Machine-learning estimates, not calculations

With ML-estimated r2SCAN+rVV10, we obtain for Pm-3m ZrRh3(111) on Fm-3m LiF(100) (remark: this method failed a lab check: work of separation) a work of separation of 0.68 J/m².
Calculations on the LuRh₂(100)/rhombohedral LaAlO₃(101̄4) interface with ML-estimated r2SCAN+rVV10 (remark: this method failed a lab check: work of separation) yield a work of separation of 1.96 J/m².
With ML-estimated r2SCAN+rVV10, we obtain for the NbB(001)/MgO(100) interface (remark: this method failed a lab check: work of separation) a work of separation of 1.47 J/m².
Calculations on the Hf₅Te₄(110)/BaAg₂(011) interface with ML-estimated r2SCAN+rVV10 yield a work of separation of 0.88 J/m².
With ML-estimated r2SCAN+rVV10, we obtain for the KSmS₂(0001)/WS₂(0001) interface a work of separation of 0.24 J/m².
Calculations on the KAs(001)/Li₂AgSb(100) interface with ML-estimated r2SCAN+rVV10 yield a work of separation of 0.73 J/m².
With ML-estimated r2SCAN+rVV10, we obtain for the Pd(111)/YB₂(101̄1) interface a work of separation of 3.91 J/m².
With ML-estimated r2SCAN+rVV10, we obtain for the Nb(110)/TiSi(210) interface (remark: this method has passed no lab check, and failed one on pairs that react) a work of separation of 3.68 J/m².
Calculations on Fm-3m Na2Te(110) on Ia-3 Dy2O3(110) with ML-estimated r2SCAN+rVV10 yield a work of separation of 0.75 J/m².
Calculations on the Cu₃Au(100)/BiGaO₃(001) interface with ML-estimated r2SCAN+rVV10 (remark: this method failed a lab check: work of separation) yield a work of separation of 1.17 J/m².
Calculations on the Sr(001)/PdSi(011) interface with ML-estimated r2SCAN+rVV10 (remark: this method has passed no lab check, and failed one on pairs that react) yield a work of separation of 2.12 J/m².
Calculations on the LuIr₂(111)/LiBr(100) interface with ML-estimated r2SCAN+rVV10 (remark: this method failed a lab check: work of separation) yield a work of separation of 0.87 J/m².